Machine-learning estimates, not calculations

Fm-3m Au(111) on R-3m Bi3Se4(0001) | estimated r2SCAN+rVV10 | work of separation 0.69 J/m²
baddeleyite-type ZrO$_{2}$(−111) with a Hf(0001) overlayer | estimated r2SCAN+rVV10 (remark: this method failed a lab check: a work of adhesion's change between two substrates) | work of separation 2.43 J/m²
LaB$_{6}$(111)/LaNi$_{2}$(110) stack | estimated r2SCAN+rVV10 | work of separation 2.42 J/m²
Rh$_{2}$S$_{3}$(100)/Ba$_{2}$ZrO$_{4}$(001) stack | estimated r2SCAN+rVV10 | work of separation 0.97 J/m²
LuIr$_{2}$(111)/rhombohedral Al$_{2}$O$_{3}$(01-12) stack | estimated r2SCAN+rVV10 (remark: this method failed a lab check: work of separation) | work of separation 1.79 J/m²
Pd$_{3}$Sn(100)/CrB(111) stack | estimated r2SCAN+rVV10 | work of separation 3.62 J/m²
Nb$_{3}$Au(110)/LuPd(110) stack | estimated r2SCAN+rVV10 | work of separation 3.18 J/m²
RbLuO$_{2}$(10-14)/tetragonal GeO$_{2}$(110) stack | estimated r2SCAN+rVV10 | work of separation 0.91 J/m²
MoN(10−11) with a Sr(111) overlayer | estimated r2SCAN+rVV10 (remark: this method has passed no lab check, and failed one on pairs that react) | work of separation 2.27 J/m²
CaMoO$_{4}$(112) with a Ru(0001) overlayer | estimated r2SCAN+rVV10 (remark: this method failed a lab check: a work of adhesion's change between two substrates) | work of separation 1.03 J/m²
SrSn$_{2}$As$_{2}$(0001)/HfGe$_{2}$(010) stack | estimated r2SCAN+rVV10 | work of separation 1.05 J/m²
Mg(0001)/BaSiO$_{3}$(001) stack | estimated r2SCAN+rVV10 (remark: this method failed a lab check: work of separation) | work of separation 0.67 J/m²
Immm V3B4(110) on Pm-3m MgAu(100) | estimated r2SCAN+rVV10 | work of separation 2.62 J/m²
Mg(10-10)/PrCd(111) stack | estimated r2SCAN+rVV10 | work of separation 1.53 J/m²
Ag(100)/In$_{2}$O$_{3}$(100) stack | estimated r2SCAN+rVV10 (remark: this method failed a lab check: work of separation) | work of separation 1.21 J/m²
Cr$_{2}$AlC(0001)/Li$_{2}$PdO$_{2}$(001) stack | estimated r2SCAN+rVV10 (remark: this method failed a lab check: work of separation) | work of separation 1.9 J/m²